ML-r2SCAN+rVV10 gives orthorhombic Zn₅Sb₂O₂ (#58) an electron DOS effective mass of 0.28 m_e.